Machine-learning estimates, not calculations

When F-43m AlSb(100) on Fd-3m ZnGa2O4(100) is calculated with ML-predicted r2SCAN+rVV10, the ideal work of separation is 2.4 J/m².